Neural-network predictions for materials that may not exist (not simulated directly)

## HfSnSi2O7 in C2
ML-r²SCAN results
remark: without LO-TO splitting
top zone-centre optical mode: 1033 cm-1

## ScIn3Te3Se3 in C2/m, In vacancy diffusion, ion charge: 2, path: the easiest
ML-r²SCAN+rVV10 on a learned potential's paths results
migration barrier: 0.89 eV